* F-43m InSb(111)A on I41/a SrWO4(001): ML-r2SCAN+rVV10 (remark: this method failed a lab check) work of separation 0.43 J/m^2